Approximate values from a learned model for real and hypothetical materials (not simulated directly)

| compound | functional | remark | gravimetric density [g cm⁻³] |
|---|---|---|---|
| a-NiCoP (atomic ratio Ni:Co:P = 81:6:13) | ML-r2SCAN | a learned potential made the glass | 8.50 |